# Estimates from a network trained on simulations for materials that may not exist (not calculations)

Q: What does ML-DFT (r2SCAN) give for Al2Zn3Bi4Rh5 [Cmcm]?
A: The reflectance at 450 nm is 49 %.

Task: estimate the ML-DFT (r2SCAN) result for GdMo [P4/mmm, #123].
Answer: reflectance at 450 nm 52 %

Q: What does ML-DFT (r2SCAN) give for Pt₄SnIn₈ [Pmm2, #25]?
A: The reflectance at 450 nm is 58 %.

Q: What does ML-DFT (r2SCAN) give for KHg₄Se₃ [P4/mmm, #123]?
A: The reflectance at 450 nm is 33 %.

Q: What does ML-DFT (r2SCAN) give for Ca5Rh4Ga [P4/mmm]?
A: The reflectance at 450 nm is 47 %.

Task: estimate the ML-DFT (r2SCAN) result for W6ZrGe [Pm-3].
Answer: reflectance at 450 nm 56 %

Q: What does ML-DFT (r2SCAN) give for LaAu₂CoGa [I-4m2, #119]?
A: The reflectance at 450 nm is 52 %.

Q: What does ML-DFT (r2SCAN) give for Hf₆Zn₆O [Fd-3m, #227]?
A: The reflectance at 450 nm is 49 %.

Q: What does ML-DFT (r2SCAN) give for ordered NaGa₂.₅Al₀.₅ [P6₃/mmc, #194]?
A: The reflectance at 450 nm is 69 %.

Task: estimate the ML-DFT (r2SCAN) result for MgSc2Rh [P4/mmm].
Answer: reflectance at 450 nm 42 %

Q: What does ML-DFT (r2SCAN) give for Mn₂V₆Zn₃Ga₁₁Sn₃ [P1, #1]?
A: The reflectance at 450 nm is 52 %.

Task: estimate the ML-DFT (r2SCAN) result for TaNi₄Pb [P4/nmm, #129].
Answer: reflectance at 450 nm 57 %